# Output of a DFT surrogate (not calculations)

GaP(110) (F-43m) covered by AgCl(100) (Fm-3m) by ML-r²SCAN+rVV10 (remark: this method failed a lab check) => work of separation 0.83 J/m^2
MoO₃(100) (Pnma) covered by CdZnTe₂(100) (P-4m2) [zincblende (110)] by ML-r²SCAN+rVV10 (remark: this method failed a lab check) => work of separation 0.21 J/m^2
NbIr₃(100) (Pm-3m) covered by MgS(100) (Fm-3m) by ML-r²SCAN+rVV10 (remark: this method failed a lab check) => work of separation 2.39 J/m^2
R-3m RbYS2(10-14) on P63/mmc AuSn(10-11) by ML-r²SCAN+rVV10 (remark: this method failed a lab check) => work of separation 0.88 J/m^2
CuNbO₃(111) (C2/m) covered by Pt₂Si(100) (I4/mmm), coincidence cell 3 by ML-r²SCAN+rVV10 (remark: this method failed a lab check) => work of separation 1.20 J/m^2
MgAl₂O₄(100) (Fd-3m) covered by VH₂(111) (Fm-3m) by ML-r²SCAN+rVV10 (remark: this method failed a lab check) => work of separation 1.38 J/m^2
Hf₅Ge₃(10-10) (P6₃/mcm) covered by Ba₂In₂O₅(100) (Ima2) by ML-r²SCAN+rVV10 (remark: this method failed a lab check) => work of separation 4.05 J/m^2
Fm-3m Li2Se(110) on P63mc CdS(10-10) by ML-r²SCAN+rVV10 (remark: this method failed a lab check) => work of separation 0.61 J/m^2
Fm-3m Ag(100) on F-43m TiNiSn(110), fit 2 by ML-r²SCAN+rVV10 (remark: this method failed a lab check) => work of separation 2.27 J/m^2
LaCrO₃(001) (Pnma) covered by GdScO₃(100) (Pnma) by ML-r²SCAN+rVV10 (remark: this method failed a lab check) => work of separation 3.40 J/m^2
CuInS₂(110) (I-42d) covered by RbDyS₂(11-20) (R-3m), coincidence cell 2 by ML-r²SCAN+rVV10 (remark: this method failed a lab check) => work of separation 0.72 J/m^2
Li₂Te(110) (Fm-3m) covered by Er(10-11) (P6₃/mmc), coincidence cell 2 by ML-r²SCAN+rVV10 (remark: this method failed a lab check) => work of separation 1.04 J/m^2
As₂Te₃(001) (C2/m) covered by Ge(100) (Fd-3m) by ML-r²SCAN+rVV10 (remark: this method failed a lab check) => work of separation 0.92 J/m^2
SrSi₆N₈(100) (Imm2) covered by Ag(100) (Fm-3m) by ML-r²SCAN+rVV10 (remark: this method failed a lab check) => work of separation 1.37 J/m^2
HoN(100) (Fm-3m) covered by IrO₂(101) (P4₂/mnm) by ML-r²SCAN+rVV10 (remark: this method failed a lab check) => work of separation 1.79 J/m^2
Ti(10-11) (P6₃/mmc) covered by Na(111) (Im-3m) by ML-r²SCAN+rVV10 (remark: this method failed a lab check) => work of separation 1.30 J/m^2
KZnF₃(100) (Pm-3m) covered by CdTe(110) (F-43m) by ML-r²SCAN+rVV10 (remark: this method failed a lab check) => work of separation 0.39 J/m^2
SiC(100) (F-43m) covered by CdS(11-20) (P6₃mc) by ML-r²SCAN+rVV10 (remark: this method failed a lab check) => work of separation 2.53 J/m^2
Fm-3m Al(100) on P6/mmm HfB2(10-11) by ML-r²SCAN+rVV10 (remark: this method failed a lab check) => work of separation 2.74 J/m^2
I-42d AgInS2(110) on Fm-3m ThO2(110) by ML-r²SCAN+rVV10 (remark: this method failed a lab check) => work of separation 1.16 J/m^2
GeO₂(10-11) (P3₁21) covered by KBr(100) (Fm-3m) by ML-r²SCAN+rVV10 (remark: this method failed a lab check) => work of separation 0.59 J/m^2
P63/mmc Er(10-10) on Fm-3m SrSe(100), fit 2 by ML-r²SCAN+rVV10 (remark: this method failed a lab check) => work of separation 0.82 J/m^2
Ca₃WO₆(010) (P2₁/c) covered by PdTe(10-10) (P6₃/mmc) by ML-r²SCAN+rVV10 (remark: this method failed a lab check) => work of separation 0.60 J/m^2
La(100) (Fm-3m) covered by GeO₂(10-10) (P3₁21) by ML-r²SCAN+rVV10 (remark: this method failed a lab check) => work of separation 4.13 J/m^2
AgInSe₂(101) (I-42d) covered by AlGa₃N₄(010) (Cm) [wurtzite (11-20)] by ML-r²SCAN+rVV10 (remark: this method failed a lab check) => work of separation 0.79 J/m^2
CdP₂(100) (Pna2₁) covered by MgAg(110) (Pm-3m) by ML-r²SCAN+rVV10 (remark: this method failed a lab check) => work of separation 1.01 J/m^2
Fm-3m NaCl(100) on Fm-3m PbS(100), fit 2 by ML-r²SCAN+rVV10 (remark: this method failed a lab check) => work of separation 0.31 J/m^2
AlAs(110) (F-43m) covered by Al(111) (Fm-3m) by ML-r²SCAN+rVV10 (remark: this method failed a lab check) => work of separation 0.84 J/m^2
MgNb₂O₆(100) (Pbcn) covered by MgBe₂N₂(0001) (P-3m1) by ML-r²SCAN+rVV10 (remark: this method failed a lab check) => work of separation 1.14 J/m^2
LiBr(100) (Fm-3m) covered by Cu₃Al(100) (Pmmn) by ML-r²SCAN+rVV10 (remark: this method failed a lab check) => work of separation 0.33 J/m^2
Fm-3m MgO(100) on Pmmn Ag3Sn(001) by ML-r²SCAN+rVV10 (remark: this method failed a lab check) => work of separation 0.60 J/m^2
I4/mmm SnF4(001) on F-43m ZrCoBi(100) by ML-r²SCAN+rVV10 (remark: this method failed a lab check) => work of separation 1.54 J/m^2